Surrogate-model predictions

At the ML-estimated HSE06 level, a complex of Be at an Al site and an extra, interstitial Cu atom in alpha-Al2O3 (R-3c) (remark: shallow levels aren't counted) shows a +2/+1 level, VBM-referenced of 1.18 eV.
According to estimated HSE06, S on O's site next to interstitial Co in wurtzite ZnO (P63mc) (remark: shallow levels aren't counted) has a ε(+2/+1) above the valence band maximum of 1.33 eV.
At the ML-estimated HSE06 level, a complex of Cu substituting for Zr and Ta replacing a Zr atom in monoclinic ZrO2 (remark: shallow levels aren't counted) shows a transition level above valence band (0/-1) of 1.76 eV.
According to surrogate HSE06, an Ag_C substitution next to interstitial C in C (Fd-3m) (remark: shallow levels aren't counted) has a ε(+1/0) referenced to the valence band edge of 2.16 eV.
According to ML-estimated HSE06, K on C's site next to interstitial F in 4H-SiC (remark: shallow levels aren't counted) has a thermodynamic -2/-3 level above the valence band of 2.87 eV.
At the estimated HSE06 level, Al on the Y sublattice directly beside Sn on the Y sublattice in cubic Y2O3 (Ia-3) (remark: shallow levels aren't counted) shows a ε(+1/-1) referenced to the valence band edge of 3.96 eV.
According to ML-predicted HSE06, aluminum replacing a silicon atom next to a hydrogen interstitial in α-quartz SiO2 (remark: shallow levels aren't counted) has a transition level for +1/0 relative to the VBM of 0.15 eV.
According to ML-HSE06, Ba on the Hf sublattice paired with the Cd-on-Hf substitution at nearest-neighbour distance in monoclinic HfO2 (P21/c) (remark: shallow levels aren't counted) has a transition level for -3/-4 relative to the VBM of 2.49 eV.
At the ML-predicted HSE06 level, a pair made of a substitutional gallium impurity at the titanium site and interstitial vanadium in rutile O2Ti (remark: shallow levels aren't counted) shows a transition level above valence band (+2/+1) of 2.05 eV.
According to surrogate HSE06, the Fe_i-Na_i pair in rock-salt MgO (remark: shallow levels aren't counted) has a position of the +2/+1 level above the VBM of 4.35 eV.
At the surrogate HSE06 level, a complex of a S_N substitution and a Mn_i interstitial in beta-Si3N4 (P63/m) (remark: shallow levels aren't counted) shows a thermodynamic +3/+2 level above the valence band of 0.85 eV.
According to ML-HSE06, Li at a site normally held by Ga and the Ni_Ga substitutional defect side by side in β-Ga2O3 (C2/m) (remark: shallow levels aren't counted) has a thermodynamic -2/-3 level above the valence band of 2.46 eV.
At the estimated HSE06 level, S on O's site next to interstitial Na in cubic Sc2O3 (remark: shallow levels aren't counted) shows a location of ε(+5/+3) above the valence band edge of 1.07 eV.
According to ML-HSE06, Ge on Ga's site next to interstitial Co in hexagonal GaN (remark: shallow levels aren't counted) has a transition level above valence band (+3/+2) of 0.75 eV.
According to ML-estimated HSE06, a Mn_Al substitution paired with a Sn atom occupying an Al site in wurtzite AlN (remark: shallow levels aren't counted) has an energy of the +3/+2 transition above the valence band top of 0.08 eV.
According to ML-HSE06, Ga on Ce's site next to interstitial Cu in fluorite CeO2 (remark: shallow levels aren't counted) has a +2/+1 charge-state transition energy above the VBM of 0.75 eV.
According to estimated HSE06, an extra O atom between lattice sites in the first coordination shell of C substituting for La in hexagonal La2O3 (P-3m1) (remark: shallow levels aren't counted) has a ε(+1/-1) above the valence band maximum of 1.68 eV.
According to estimated HSE06, Ga on Zn's site next to interstitial Mn in sphalerite (ZnS) (remark: shallow levels aren't counted) has a ε(0/-1) referenced to the valence band edge of 3.32 eV.
At the estimated HSE06 level, a complex of an As_In substitution and Ca at an In site in zinc-blende InP (remark: shallow levels aren't counted) shows a transition level above valence band (+1/0) of 0.88 eV.
According to estimated HSE06, W on Cd's site next to interstitial vanadium (V, which isn't a vacancy) in zinc-blende CdTe (F-43m) (remark: shallow levels aren't counted) has a double donor level (2+/+) above E_v of 0.55 eV.
At the ML-HSE06 level, interstitial Na next to interstitial vanadium (V, which isn't a vacancy) in diamond cubic Si (Fd-3m) (remark: shallow levels aren't counted) shows a transition level above valence band (+2/+1) of 0.57 eV.
At the surrogate HSE06 level, the 1NN complex of Ca substituting for Ga with the P monovacancy in cubic GaP (remark: shallow levels aren't counted) shows a ε(+2/0) − E_V of 0.41 eV.
According to ML-HSE06, the P_B-Cl_i complex in cubic BAs (F-43m) (remark: shallow levels aren't counted) has a ε(+1/0) referenced to the valence band edge of 1.48 eV.
According to ML-estimated DFT-HSE06, interstitial H next to interstitial vanadium (V, which isn't a vacancy) in ZnTe (F-43m) (remark: shallow levels aren't counted) has a transition level ε(+2/0) measured from the VBM of 0.67 eV.